Throughout this document, values are a machine-learned model's estimates of what the named functional would produce, not calculations or measurements. Some random noise has been added.

The ML-estimated HSE06 data give the binding energy of the added interstitial for a cluster of two C substituted next to a vacancy in Ge (Fd-3m) with a single Al interstitial attached (remark: all defects neutral) as 6.3 eV.
If ML-estimated HSE06 is used for the 1NN complex of O substituting for Ge with the B_i defect in SiGe, the resulting binding energy (separated minus paired, all defects neutral) is 3.73 eV.
Using ML-estimated HSE06, we find that the defect-pair binding energy for a single Ag atom replacing Si directly beside a single Ta interstitial in SiGe, ordered as zinc blende (the real alloy is random) (remark: all defects neutral) is 1.92 eV.
ML-estimated HSE06 predicts the capture energy (drop in energy on adding one neutral interstitial to the neutral cluster) for the In2V cluster in silicon after capturing Pt at an interstitial site to be 2.9 eV.
System: silicon with a substitutional Ni atom sitting right next to Se at a site normally held by Si; functional: ML-estimated HSE06; neutral-pair binding energy (positive when the pair is more stable than its separate neutral parts): 2.0 eV.
For the interstitial-to-cluster binding energy of the defect in Ge made by adding the Na_i defect to a single B2V defect (remark: all defects neutral), ML-estimated HSE06 yields 2.4 eV.
